A fitted model's guesses for possibly hypothetical materials (not calculations)

Q: What does ML-DFT (r2SCAN) give for Y2NbAl9CrNi (I4/mmm)?
A: The formation energy is -0.43 eV/atom.

Q: What does ML-r2SCAN+rVV10 give for Ba2SrInO (P4/mmm)?
A: The formation energy is -1.43 eV/atom.

Q: What does ML-r2SCAN+rVV10 give for NdTa3O9 (P21/m)?
A: The formation energy is -3.35 eV/atom.

Q: What does ML-DFT (r2SCAN) give for La2Sc4Ga2O9 (I-4m2)?
A: The formation energy is -3.21 eV/atom.